Machine-learning estimates, not calculations

Formula  Functional  Remark  Work of separation [J/m²]
Pm-3n Nb3Te(111) on Fm-3m Pt(111)  ML-r²SCAN+rVV10  -  5.08
Pm-3m SmRh(110) deposited on Im-3m iron(110)  ML-r²SCAN+rVV10  -  3.37
I-42d CuAlSe2(110) on P4mm BaTiO3(110)  ML-r²SCAN+rVV10  -  1.41
Cmcm tantalum(V) nitride (001) deposited on Fm-3m potassium sulfide (110)  ML-r²SCAN+rVV10  -  1.28
P63/mmc Ti2GaN(0001) on Fm-3m YH2(111)  ML-r²SCAN+rVV10  -  2.38
F-43m indium phosphide (110) deposited on C2/c LiTa3O8(110)  ML-r²SCAN+rVV10  -  0.45
R-3 Ba2BiSbO6(0001) deposited on Imma barium metaplumbate (110)  ML-r²SCAN+rVV10  -  1.32
calcium molybdate (112)/CuPd(110) interface  ML-r²SCAN+rVV10  this method failed a lab check: a work of adhesion's change between two substrates  0.78